Task: estimate the ML-DFT-HSE06 result for Al<sub>6</sub>Sc<sub>4</sub>BaO<sub>16</sub> in #12.
Answer: estimated band gap 5.88 eV